monoclinic Bi2 O8 Sn1 Zn1 in C2/c, No. 15 was studied in ML-r²SCAN, where its energy of formation equals -1.24 eV/atom. Within ML-r²SCAN, monoclinic La4 Ni3 Rh4 Sb1 Sc1 in Cm, No. 8 is found to have an energy of formation of -0.68 eV/atom. Within ML-r2SCAN+rVV10, monoclinic Cl4 K1 Tm1 in C2/c, No. 15 is found to have an energy of formation of -2.59 eV/atom. orthorhombic Cl1 Ga1 Ge1 in Cmcm, No. 63 was studied in ML-r2SCAN+rVV10, where its energy of formation equals -0.59 eV/atom. CsKMgCl4 in P21/m was studied in ML-r2SCAN+rVV10, where its energy of formation equals -2.28 eV/atom. tetragonal Sb1 Se4 Th5 in P4/mmm, No. 123 was studied in ML-r2SCAN+rVV10, where its energy of formation equals -1.58 eV/atom. tetragonal Be3 Nb1 Rh4 in P4/mmm, No. 123 was studied in ML-r2SCAN+rVV10, where its energy of formation equals -0.69 eV/atom. W2CaB2 in Immm was studied in ML-r²SCAN, where its energy of formation equals -0.16 eV/atom. Within ML-r²SCAN, rhombohedral Mo6 Tc7 Zn1 in R-3, No. 148 is found to have an energy of formation of 0.00 eV/atom. NaLi3Zn4F12 in Im-3 was studied in ML-rev-vdW-DF2, where its energy of formation equals -2.65 eV/atom. Within ML-r²SCAN, HoScZn4 in F-43m is found to have an energy of formation of -0.38 eV/atom. triclinic Hf1 Mo3 O6 in P-1, No. 2 was studied in ML-r²SCAN, where its energy of formation equals -2.32 eV/atom. tetragonal Ca2 Rh1 in P-4m2, No. 115 was studied in ML-r²SCAN, where its energy of formation equals -0.24 eV/atom. Within ML-r²SCAN, triclinic Bi1 Ga2 O6 Pr1 in P-1, No. 2 is found to have an energy of formation of -2.27 eV/atom. Sc8PtAg2 in C2/m was studied in ML-r²SCAN, where its energy of formation equals -0.38 eV/atom. Within ML-r²SCAN, Bi15Zr16PO56 in R-3m is found to have an energy of formation of -2.59 eV/atom. Within ML-r²SCAN, Pt9Si2Sb in P4/mmm is found to have an energy of formation of -0.33 eV/atom. rhombohedral titanium(IV) carbonate (Ti(CO3)2) in R-3, No. 148 was studied in ML-r²SCAN, where its energy of formation equals -2.00 eV/atom. Within ML-r²SCAN, tetragonal Cu2 Ga1 P1 Sc1 in I4mm, No. 107 is found to have an energy of formation of -0.59 eV/atom. Within ML-r2SCAN+U, Gd6O11 in P-1 is found to have an energy of formation of -3.34 eV/atom. Within ML-PBEsol, hexagonal Ga1 Mn2 Zn3 in P63/mmc, No. 194 is found to have an energy of formation of 0.07 eV/atom. Within ML-r²SCAN, orthorhombic ordered Hf2.5Ti7.5ZnSb5 in P2221, No. 17 is found to have an energy of formation of -0.55 eV/atom. Within ML-r2SCANh, triclinic ordered Ga2Sn0.25Si1.75O7 in P1, No. 1 is found to have an energy of formation of -2.50 eV/atom. Within ML-r²SCAN, hexagonal Al2 B6 Hf1 in P6/mmm, No. 191 is found to have an energy of formation of -0.32 eV/atom.